Rough figures, taken from calculations and perturbed at random.

The metastable (3+/4+) transition level above the valence band that approximate r2SCAN assigns to the complex formed by a substitutional Hf impurity at the Al site and a substitutional N impurity at the O site in rhombohedral LaAlO3 (R-3c) (remark: Hf_Al–N_O(+4) has rearranged away from the named sites; Hf_Al–N_O(+4) may not be converged) is about 0.04 eV.
Approximate PBE0 | the complex formed by a substitutional C impurity at the Si site and interstitial H in α-quartz SiO2 (P3221) | binding energy for (C_Si-H_i) (q = +1) formed from C_Si (q = 0) + H_i (q = +1) (energy released on pairing) | about 1.01 eV
Using approximate HSE06 + spin-orbit coupling, we find that the CBM of the second layer relative to the first layer for AlGaAs (Al fraction 0.4375)/AlAsP (P fraction 0.3125), coherently strained to (001)-oriented GaAs is about -0.4 eV.
For PdZn on GaN(000-1) (remark: this method failed its lab check), we find the approximate r2SCAN with HSE06 band edges barrier height ΦBp to be 1.27 eV.
What does approximate HSE06 give for the binding energy for neutral pair from neutral constituents (energy released on pairing) of the complex formed by a substitutional N impurity at the Se site and a substitutional O impurity at the Se site in 2H-WSe2 (P63/mmc)? -0.3 eV.
If you need the CBM of the second layer relative to the first layer for GaAs0.4375P0.0625Sb0.5/In0.6875Ga0.3125P0.5625Sb0.4375, coherently strained to (110)-oriented InP, approximate HSE06 + spin-orbit coupling gives about -0.45 eV.
The predicted migration barrier for 3D diffusion for Sn_i diffusion in zinc-blende ZnTe (doubly positive), using approximate HSE06, is 0.99 eV.
In the case of S migration by the interstitial mechanism in HfSiO4 (I41/amd, zircon-type, charge -2) (remark: In r2SCAN a form with the displaced host atom further from the guest, or the host further rearranged, lies up to 0.7 eV below the lowest compact form), the migration energy barrier along the [0 0 1] direction from approximate r2SCAN is about 0.34 eV.
The work of separation (WoS) for trigonal La2O2S(0001) with a tetragonal TlInTe2(110) overlayer, according to approximate r2SCAN+rVV10, is 0.5 J/m2.
Evaluating the barrier height ΦBp for the cubic TbAs(100)/orthorhombic ScAlN2(110) [wurtzite (10-10)] interface (remark: this method failed a lab check: a barrier's change between two metals on one substrate; 4f levels left out) with approximate r2SCAN+rVV10 with HSE06 band edges gives 1.71 eV.
For a Σ13(320) Cu grain boundary with S at interstitial site 1, the ΔE_seg per defect expected from approximate r2SCAN is about -1.05 eV.
Note that the approximate HSE06 energy to transfer the dopant from the Si0.25Ge0.75 interior to the interface for Br in an interfacial interstitial site of the Ge-on-Si0.25Ge0.75(001) heterostructure (1.59×10¹⁴ per cm²) (remark: the alloy is an ordered stand-in) is -0.11 eV.
The short answer is that the approximate HSE06 energy of the highest saddle point for an impurity jump for Ge-vacancy-assisted migration of Ge-site O in diamond-cubic Ge (net charge 0) (remark: At the lowest form or the saddle a carrier is only weakly bound, and spreads over much of the supercell) is about 1.00 eV.
In approximate HSE06, the binding energy for neutral pair from neutral constituents (energy released on pairing) associated with the complex formed by a substitutional Be impurity at the Ga site and a substitutional Te impurity at the As site in zinc-blende GaAs (F-43m) is about 1.9 eV.
The approximate HSE06 interface segregation energy E_seg with respect to bulk Si for Sb substituting for Ge or Si at the Si/Si0.75Ge0.25(001) interface (1.66×10¹⁴ per cm²) (remark: the alloy is an ordered stand-in) is about 0.0 eV.
